These calculated values have been blurred a little, so none is exact.

For reference, the approximate r²SCAN (Ansatz, on VASP's structure) segregation energy relative to the bulk for the B-doped a-Ti0.50Si0.50/Si contact (wide-cell sample 1, dopant on Si site 8 in plane 5, with 4 Si neighbors) is about -0.49 eV.
Method: approximate DFT-r2SCAN; property: solute-vacancy binding energy (positive = attractive); structure: diffusion of Mo-site Ru via Mo vacancies in molybdenum; value: about 0.40 eV.
The association energy (positive = bound) for Y_Al⁰ + V_Al⁰ -> (Y_Al–V_Al)⁰ for Y on Al's site next to a vacancy of Al in wurtzite AlN (P63mc) (remark: Y_Al–v_Al can rearrange into a lower defect; v_Al can rearrange into a lower defect), according to approximate DFT-r2SCAN, is about 0.24 eV.
For AlGaN2 (10-10) with a TiC overlayer (remark: this method failed its lab check), the n-type Schottky barrier height at the approximate r²SCAN with HSE06 band edges level of theory is about 1.67 eV.
